- ScMgAgIn (space group F-43m): ML-DFT (PBEsol) rigidity modulus 32.3 GPa
- monoclinic SiGe₂O₆ (space group C2/c, no. 15): ML-DFT (r2SCAN) static εr 5.01
- I4/mmm In(101) on Fm-3m KCl(100), fit 2: ML-r²SCAN+rVV10 (remark: this method failed a lab check) work of separation W_sep 0.24 J m-2
- orthorhombic PtGeSe(010) with a cubic RbF(100) overlayer: ML-r²SCAN+rVV10 (remark: this method failed a lab check) work of separation W_sep 0.25 J m-2
- cubic Al₂₆AsN₂₇ (space group F4̄3m, no. 216): ML-r²SCANh formation energy -1.47 eV atom⁻¹
- orthorhombic HfWN₂ (130) surface (space group Pna2₁, no. 33): ML-r²SCAN+rVV10 workfunction 3.73 eV
- monoclinic Tl₄CeTe₄ (space group C2/m, no. 12): ML-r²SCAN+rVV10 (remark: without LO-TO splitting) ω_max(Γ) 149 cm⁻¹
- orthorhombic ZnGa₂Si₄O₁₂ (space group Imm2, no. 44): ML-DFT (r2SCAN) hole effective mass 5.0 m_e